Predictions of a model fitted to DFT for known or invented materials (not first-principles results)

ML-r²SCAN+rVV10 run on non-crystalline Sn0.6Al0.27Si0.13O1.86 (remark: a learned potential made the glass) finished: density = 5.32 g/cm³
ML-r²SCAN+rVV10 run on amorphous La52B48 oxide (remark: a learned potential made the glass) finished: density = 4.97 g/cm³
ML-r²SCAN+rVV10 run on non-crystalline Y0.41Ge0.16Se0.43 (remark: a learned potential made the glass) finished: density = 5.16 g/cm³
ML-r²SCAN+rVV10 run on non-crystalline Ga0.16Sb0.1Te0.69Se0.05 (remark: a learned potential made the glass) finished: density = 5.57 g/cm³
ML-r²SCAN+rVV10 run on amorphous Si64B15Y12Al9 oxide (remark: a learned potential made the glass) finished: density = 2.62 g/cm³
ML-r²SCAN+rVV10 run on amorphous W68B26Ba6 oxide (remark: a learned potential made the glass) finished: density = 4.91 g/cm³
ML-r²SCAN+rVV10 run on non-crystalline Al0.79Ca0.21O1.4 (remark: a learned potential made the glass) finished: density = 3.01 g/cm³
ML-r²SCAN+rVV10 run on amorphous Ni oxynitride with 83% N (remark: a learned potential made the glass) finished: density = 6.23 g/cm³